Machine-learning estimates, not calculations

Calculations on AlF3(0001) (R-3c) covered by Cr2O3(0001) (R-3c) with estimated r²SCAN+rVV10 yield a work of separation per unit area of 1 J m-2. Calculations on Ti3Se4(10-10) (P6_3/m) covered by Cu3Sn(100) (Pmmn) with estimated r²SCAN+rVV10 yield a work of separation per unit area of 1.2 J m-2.